Estimated by a model fitted to DFT

When a tin-for-aluminum substitution complexed with interstitial hydrogen in w-aluminum nitride is calculated with estimated HSE06, the binding energy E_b (positive = bound) for Sn_Al^{+1} + H_i^{+1} → (Sn_Al-H_i)^{+2} is -0.52 eV.
We ran estimated HSE06 on an iron-for-hafnium substitution complexed with interstitial lithium in hafnia (HfO2) (space group Pca21) and found that its binding energy E_b (positive = bound) for Fe_Hf^{-1} + Li_i^{+1} → (Fe_Hf-Li_i)^{0} is 0.57 eV.
We ran surrogate HSE06 on a carbon-for-silicon substitution complexed with a lithium-for-silicon substitution in alpha-quartz silicon dioxide (space group P3221) and found that its binding energy E_b (positive = bound) for n-type limit, E_F = E_c is 0.48 eV.
We ran surrogate HSE06 on a strontium-for-lanthanum substitution complexed with interstitial manganese in hexagonal lanthana (space group P-3m1) (remark: shallow levels aren't counted) and found that its (+3/+2) CTL above the VBM is 1.61 eV.
When Se on O's site next to interstitial Ni in wurtzite ZnO (space group P63mc) is calculated with ML-HSE06, the binding energy E_b (positive = bound) for E_F = E_v + E_g/2 is 0.18 eV.
When an oxygen-for-sulfur substitution complexed with a zinc antisite on the sulfur site in sphalerite (zinc sulphide) is calculated with ML-estimated HSE06, the binding energy E_b (positive = bound) for O_S^{0} + Zn_S^{-1} → (O_S-Zn_S)^{-1} is 0.5 eV.
We ran ML-predicted HSE06 on a tellurium-for-silicon substitution complexed with interstitial potassium in 4H-silicon carbide (space group P63mc) and found that its binding energy E_b (positive = bound) for Te_Si^{0} + K_i^{+1} + e⁻ → (Te_Si-K_i)^{0} is 0.51 eV.
When a chlorine-for-nitrogen substitution complexed with an oxygen-for-nitrogen substitution in wurtzite gallium(III) nitride is calculated with ML-HSE06, the binding energy E_b (positive = bound) for Cl_N^{+2} + O_N^{+1} → (Cl_N-O_N)^{+3} is -0.82 eV.
We ran ML-predicted HSE06 on a lithium-for-molybdenum substitution complexed with a zinc-for-molybdenum substitution in 2H-molybdenum disulphide and found that its binding energy E_b (positive = bound) for Li_Mo^{0} + Zn_Mo^{0} → (Li_Mo-Zn_Mo)^{0} is 1.33 eV.
We ran ML-estimated HSE06 on C on O's site next to a vacancy of Ge in α-quartz GeO2 (space group P3121) (remark: shallow levels aren't counted) and found that its (+1/0) CTL below the CBM is 2.17 eV.
We ran surrogate HSE06 on a nitrogen-for-oxygen substitution complexed with a nickel-for-yttrium substitution in cubic yttria and found that its binding energy E_b (positive = bound) for N_O^{+4} + Ni_Y^{0} → (N_O-Ni_Y)^{+4} is 1.82 eV.
When As on O's site next to Ba on Zr's site in monoclinic ZrO2 (space group P21/c) is calculated with estimated HSE06, the binding energy E_b (positive = bound) for As_O^{-1} + Ba_Zr^{-2} → (As_O-Ba_Zr)^{-3} is -0.13 eV.
We ran ML-predicted HSE06 on a magnesium-for-zinc substitution complexed with a rhenium-for-indium substitution in IGZO (InGaZnO4) (space group P2/m) (ordered arrangement of the alloy atoms) and found that its binding energy E_b (positive = bound) for Mg_Zn^{0} + Re_In^{0} → (Mg_Zn-Re_In)^{0} is 0.02 eV.
We ran ML-r²SCAN on diffusion of interstitial aluminum in β-gallium(III) oxide (singly positive) and found that its migration barrier is 1.16 eV.
When a tin-for-silicon substitution complexed with interstitial manganese in beta-silicon nitride is calculated with ML-HSE06 (remark: shallow levels aren't counted), the (0/-1) CTL above the VBM is 3.76 eV.
When Be migration by the interstitial mechanism in YOF (space group R-3m) (rhombohedral, charge +2) is calculated with surrogate r²SCAN, the migration barrier is 1.19 eV.